Estimated by a model fitted to DFT

diamond, In on C's site next to interstitial Li | ML-estimated HSE06 | reaction energy gain for In_C(-1) + Li_i(+1) → In_C–Li_i(0) 2.3 eV
3C-SiC in F-43m, Te-on-Si substitution as a nearest neighbour of interstitial Li | ML-predicted HSE06 | binding energy associated with Te_Si(+2) + Li_i(+1) + 2 e⁻ → Te_Si–Li_i(+1) -0.29 eV
SiGe in F-43m, interstitial Re diffusion, ordered zinc-blende, charge 0 | ML-HSE06 | energy barrier for diffusion (excluding formation) 1.32 eV
h-BN, Si on B's site next to interstitial Li | ML-predicted HSE06 (remark: shallow levels aren't counted) | depth of the +2/+1 level below the CBM 3.24 eV
HfZrO4 in Pc, Li interstitial beside Ge in place of one Hf atom, an ordered alloy | surrogate HSE06 | stabilization energy of the pair in Ge_Hf(-2) + Li_i(+1) → Ge_Hf–Li_i(-1) 0.86 eV
monoclinic HfO2, Li on Hf's site next to Ni on Hf's site | ML-HSE06 | binding energy (positive if they attract) (Li_Hf(-1) + Ni_Hf(-1) → Li_Hf–Ni_Hf(-2)) 0.95 eV
wurtzite GaN in P63mc, one Ni atom in place of a host Ga atom adjacent to the C_i defect | ML-predicted HSE06 | binding energy with the Fermi level at the conduction band's bottom 0.71 eV
α-quartz SiO2, single Ga atom replacing Si and the Cd_Si substitutional defect side by side | ML-HSE06 | energy lowering upon pairing, Cd_Si(+1) + Ga_Si(0) → Cd_Si–Ga_Si(+1) 1.12 eV
rutile SnO2, complex of Si at a site normally held by Sn and one Al atom in place of a host Sn atom at nearest-neighbour separation | estimated HSE06 | binding energy of the -1 complex 0.07 eV
α-SnO, B_Sn substitutional defect and P on the Sn sublattice on neighbouring sites | surrogate HSE06 | defect-pair binding energy for B_Sn(-1) + P_Sn(+1) → B_Sn–P_Sn(0) 0.56 eV
InGaZnO4 in P2/m, Nb on Zn's site next to Sb on Zn's site, an ordered alloy | ML-predicted HSE06 (remark: shallow levels aren't counted) | transition level above valence band (+4/+3) 1.8 eV
α-quartz GeO2, Be_Ge substitutional defect immediately neighbouring an empty O lattice site | ML-HSE06 | pair binding energy at total charge -1 1.98 eV
fluorite CeO2, nearest-neighbour configuration of Y at a site normally held by Ce and a single Hf atom replacing Ce | surrogate HSE06 | fixed-charge binding energy for Hf_Ce(+1) + Y_Ce(-1) → Hf_Ce–Y_Ce(0) 0.43 eV
wurtzite AlN in P63mc, nearest-neighbor pair of Fe substituting for Al and Ca at an Al site | ML-predicted HSE06 (remark: shallow levels aren't counted) | transition level above valence band (+1/0) 0.46 eV
bixbyite In2O3, Se_O–V_O pair with charge 0 | ML-estimated r2SCAN | kinetic barrier to long-range diffusion 2.73 eV
β-Si3N4, La-on-Si substitution and the Hf-on-Si substitution side by side | ML-estimated HSE06 (remark: shallow levels aren't counted) | E(-1/-2) − E_VBM 5.02 eV
zinc-blende GaAs, first-neighbour pair formed by Ba occupying one Ga site and interstitial F | ML-HSE06 (remark: shallow levels aren't counted) | transition level above valence band (-1/-2) 0.76 eV
cuprite Cu2O, Nb_int(+5) | ML-estimated HSE06 | migration barrier 1.22 eV
θ-Al2O3 in C2/m, W_Al substitutional defect and a single Be interstitial side by side | ML-predicted HSE06 | fixed-charge binding energy for W_Al(0) + Be_i(+2) → W_Al–Be_i(+2) 0.4 eV
YOF, vacancy-assisted Ti on Y sites (with V_Y), q = -2, rhombohedral | ML-r2SCAN | migration barrier 3.1 eV
zinc-blende CdTe, Se substituting for Te with P on the Cd sublattice as its nearest neighbour | surrogate HSE06 | complex binding energy for total charge +1 0.29 eV
bulk 2H-WS2, nearest-neighbor pair of a Ni atom at an interstitial site and a La_W substitution | ML-estimated HSE06 | binding energy (positive if they attract) (between neutral defects) 1.13 eV
zinc-blende ZnTe, nearest-neighbor pair of a vacant zinc site and tin in place of one zinc atom | ML-predicted HSE06 (remark: shallow levels aren't counted) | +1/0 thermodynamic level below the CBM 2.24 eV
In0.5Ga0.5As, with In and Ga in alternate (001) planes (the real alloy is mostly random), sodium substituting for gallium next to scandium in place of one gallium atom | ML-estimated HSE06 (remark: shallow levels aren't counted) | -1/-2 level below the conduction band minimum 0.38 eV
cubic BAs in F-43m, Mo_B-C_i complex | ML-predicted HSE06 | binding energy (positive if they attract) (Fermi level at the valence band's top) 0.21 eV
m-ZrO2, extra, interstitial F atom beside Re replacing a Zr atom | ML-estimated HSE06 | binding energy (positive if they attract) (Re_Zr(+3) + F_i(-1) → Re_Zr–F_i(+2)) 0.78 eV
diamond cubic Si in Fd-3m, substitutional sulfur on the silicon sublattice next to an extra, interstitial cobalt atom | surrogate HSE06 | binding energy (positive if they attract) (S_Si(0) + Co_i(+1) → S_Si–Co_i(+1)) 0.9 eV
anatase TiO2, Hf on the Ti sublattice as a nearest neighbour of the Ga_Ti substitutional defect | ML-HSE06 | binding energy (positive if they attract) (between neutral defects) 0.03 eV
zinc-blende InP, Cd_In substitution beside As replacing an In atom | estimated HSE06 | complex binding energy for total charge 0 0.37 eV
HfSiO4 in I41/amd, La substituting for Si paired with Sn substituting for Si | ML-predicted HSE06 (remark: shallow levels aren't counted) | transition level above valence band (0/-1) 1.55 eV
rhombohedral LaAlO3, Ta on La's site next to interstitial La | ML-HSE06 | pair binding energy (Ta_La(-1) + La_i(+1) → Ta_La–La_i(0)) 2.32 eV
tetragonal SrTiO3, Ti at an interstitial site with the Zr-on-Ti substitution as its nearest neighbour | estimated HSE06 | fixed-charge binding energy (q = +2) -0.03 eV